Ga0.7La0.3O1.5/4H-SiC interface
functional: ML-r²SCAN with hybrid band edges
remark: a learned potential made the glass; this method failed a lab check
conduction band step from 4H-SiC to Ga0.7La0.3O1.5: -0.3 eV

Ta0.6Ti0.4O2.3/GaN interface
functional: ML-r²SCAN with hybrid band edges
remark: a learned potential made the glass; this method failed a lab check
conduction band step from GaN to Ta0.6Ti0.4O2.3: 1.0 eV